Estimates, from a fitted model

# ML-estimated formation enthalpy [eV/at.]; ML-estimated atomic volume [Å^3]
Ac2S3 is -2.52, 27.3
LiO3U is -3.18, 12.62
Cs2I6NaPu is -1.62, 46.1
PuS2 (Fm-3m) is -1.87, 20.7
Br6Fr2Pd is -1.14, 34.0
Th0.96Lu0.04Rh2 is -0.84, 18.32
Cl5HoO5U2 is -2.77, 20.6
B6U is -0.46, 9.60
GeO5U is -2.65, 14.78
As3U5 is -0.74, 22.9
U2.2Ti0.8O6 is -3.60, 13.13
U0.99Ce0.01Ga2 is -0.42, 20.5
AcRh2Ti2 is -0.67, 19.62
NbPu2 is -0.09, 21.1
GdTh2 is -0.06, 33.1
Sn3U5 (P6_3/mcm) is -0.30, 26.4
Rb2NaPuCl6 (Fm-3m) is -2.34, 31.1
SrPuO3 (Pnma) is -3.45, 15.41
AmIr3 is -0.51, 17.37
Pb0.9Np0.1O2 is -1.17, 14.02
Bi2Pa is -0.46, 29.8
Al12C10Pu is -0.34, 11.81
Np0.77U0.23O2 is -3.71, 13.51